* Pm-3m ScPt(110) on Fm-3m Rh2P(100): ML-r2SCAN+rVV10 (remark: this method failed a lab check) work of separation 4.0 J/m²
* non-crystalline zirconium-tungsten-copper-silicon (70 at.% Zr, 14 at.% W, 10 at.% Cu and 6 at.% Si): ML-DFT-r2SCAN (remark: a learned potential made the glass) formation energy 0.0 eV/atom
* Si₂₆.₄Te₁₀.₈O₃₉.₆N₂₃.₂ glass: an ML model of a learned potential density 3.4 g/cm³
* SrTiO₃ (110) [Pm3̄m] on BaH₂ (100) [Pnma]: ML-r2SCAN+rVV10 with HSE06 band edges valence offset (film less substrate) -1.3 eV